Estimates from a network trained on simulations for materials that may not exist (not simulated directly).

Within ML-r2SCAN, intermetallic IrPdZn6 [Pmm2] is found to have a longitudinal sound velocity of 4.42 km s⁻¹.
intermetallic VW5Cr4 [P4/mmm] was studied in ML-r2SCAN, where its longitudinal sound velocity equals 5.75 km s⁻¹.
Within ML-r2SCAN, scandium niobium oxide (Sc6Nb2O) [Fm-3m] is found to have a longitudinal sound velocity of 5.52 km s⁻¹.
SrLu2MgNiIrO10 [P-1] was studied in ML-r2SCAN+U, where its longitudinal sound velocity equals 5.37 km s⁻¹.